Machine-learning estimates, not calculations

{"formula": "monoclinic TiO(201)/orthorhombic LaInO3(100) junction", "xc": "ML-predicted r2SCAN+rVV10", "remark": "this method failed a lab check: work of separation", "ideal work of separation [J/m²]": 2.51}
{"formula": "monoclinic TiO(20-1)/tetragonal GeO2(100) junction", "xc": "ML-predicted r2SCAN+rVV10", "remark": "this method failed a lab check: work of separation", "ideal work of separation [J/m²]": 2.35}
{"formula": "cubic Rh(110)/orthorhombic Pd7Se4(010) junction", "xc": "ML-predicted r2SCAN+rVV10", "ideal work of separation [J/m²]": 3.15}
{"formula": "hexagonal Pd2Si(10-10)/tetragonal BaHI(001) junction", "xc": "ML-predicted r2SCAN+rVV10", "remark": "this method failed a lab check: work of separation", "ideal work of separation [J/m²]": 0.59}
{"formula": "cubic LaSb(100)/cubic DyNiSb(110) junction", "xc": "ML-predicted r2SCAN+rVV10", "remark": "this method failed a lab check: work of separation", "ideal work of separation [J/m²]": 1.3}
{"formula": "hexagonal Ru(0001)/tetragonal HfGeO4(001) junction", "xc": "ML-predicted r2SCAN+rVV10", "remark": "this method failed a lab check: work of separation", "ideal work of separation [J/m²]": 1.38}
{"formula": "C2/m NbSb2(001) on P2/c ScTaO4(010)", "xc": "ML-predicted r2SCAN+rVV10", "remark": "this method failed a lab check: work of separation", "ideal work of separation [J/m²]": 1.24}
{"formula": "Hf(0001)/CaO(110)", "xc": "ML-predicted r2SCAN+rVV10", "remark": "this method failed a lab check: a work of adhesion's change between two substrates", "ideal work of separation [J/m²]": 2.14}
{"formula": "Al3Sc(111) on Mo-ended SrMoO3(001) (cubic perovskite structure)", "xc": "ML-predicted r2SCAN+rVV10", "remark": "this method has passed no lab check, and failed one on pairs that react", "ideal work of separation [J/m²]": 2.23}
{"formula": "Pm-3m HfIr3(100) on P63/mmc Be(0001)", "xc": "ML-predicted r2SCAN+rVV10", "ideal work of separation [J/m²]": 5.36}
{"formula": "Fm-3m Ag(110) on I4/m Nb5Se4(100)", "xc": "ML-predicted r2SCAN+rVV10", "ideal work of separation [J/m²]": 0.78}
{"formula": "Pm-3m Pd3Sn(100) on P4/mmm SrNb4O6(001)", "xc": "ML-predicted r2SCAN+rVV10", "ideal work of separation [J/m²]": 1.72}
{"formula": "cubic ZrIr3(100)/cubic Cu3VSe4(100) junction", "xc": "ML-predicted r2SCAN+rVV10", "remark": "this method failed a lab check: work of separation", "ideal work of separation [J/m²]": 2.21}
{"formula": "cubic MgCu2(111)/hexagonal NbN(10-12) junction", "xc": "ML-predicted r2SCAN+rVV10", "ideal work of separation [J/m²]": 3.25}
{"formula": "hexagonal CuS(0001)/cubic CaF2(110) junction", "xc": "ML-predicted r2SCAN+rVV10", "remark": "this method failed a lab check: work of separation", "ideal work of separation [J/m²]": 0.5}
{"formula": "cubic SrTl(110)/rhombohedral LiRhO2(10-14) junction", "xc": "ML-predicted r2SCAN+rVV10", "remark": "this method failed a lab check: work of separation", "ideal work of separation [J/m²]": 2.37}
{"formula": "tetragonal MoO2(100)/cubic TmMg(100) junction", "xc": "ML-predicted r2SCAN+rVV10", "ideal work of separation [J/m²]": 3.69}
{"formula": "cubic Ni3Si(100)/rhombohedral RbHoO2(0001) junction", "xc": "ML-predicted r2SCAN+rVV10", "remark": "this method failed a lab check: work of separation", "ideal work of separation [J/m²]": 0.48}
{"formula": "hexagonal YGa2(11-20)/orthorhombic Cu3Al(021) junction", "xc": "ML-predicted r2SCAN+rVV10", "ideal work of separation [J/m²]": 2.53}
{"formula": "cubic CuS2(100)/tetragonal Mo2N(001) junction", "xc": "ML-predicted r2SCAN+rVV10", "ideal work of separation [J/m²]": 2.73}
{"formula": "cubic LaRu2(100)/tetragonal NbGa3(001) junction", "xc": "ML-predicted r2SCAN+rVV10", "ideal work of separation [J/m²]": 3.62}
{"formula": "tetragonal Hf3Si2(110)/hexagonal Cr2AlC(0001) junction", "xc": "ML-predicted r2SCAN+rVV10", "ideal work of separation [J/m²]": 5}
{"formula": "tetragonal CuInTe2(103)/rhombohedral Ba3Nb2O8(01-15) junction", "xc": "ML-predicted r2SCAN+rVV10", "ideal work of separation [J/m²]": 0.73}
{"formula": "tetragonal TaO2(101)/cubic NdB6(111) junction", "xc": "ML-predicted r2SCAN+rVV10", "ideal work of separation [J/m²]": 1.87}